Estimates for ideal, clean interfaces

V6Si5 (110) (Ibam) deposited on TaN (11-20) (P-62m) / ML-predicted r2SCAN+rVV10 / work per unit area to separate the interface into two free surfaces 3.07 J/m2